Surrogate-model predictions

a cubic ZrRu(100)/trigonal platinum diselenide (0001) junction was studied in ML-estimated r2SCAN+rVV10, where its work per unit area to separate the interface into two free surfaces equals 2.7 J m⁻².

Within ML-estimated r2SCAN+rVV10, a β′-NbRu(110)/hexagonal cadmium sulfide (11-20) junction (remark: this method failed a lab check: work of separation) is found to have a work per unit area to separate the interface into two free surfaces of 2.2 J m⁻².

Within ML-estimated r2SCAN+rVV10, a bcc niobium(111)/orthorhombic ruthenium diboride (100) junction is found to have a work per unit area to separate the interface into two free surfaces of 4.4 J m⁻².

CuPd(110) on GeO2(100) (rutile structure) was studied in ML-estimated r2SCAN+rVV10 (remark: this method failed a lab check: a work of adhesion's change between two substrates), where its reversible work per unit area to separate the interface into two free surfaces equals 0.8 J m⁻².